Predictions of a model fitted to DFT for materials that may not exist:

Compound; Method; Remark; Dens. [g/cm³]
amorphous Mg71Hf22Ti7 oxide; ML-r2SCAN+rVV10; a learned potential made the glass; 5.00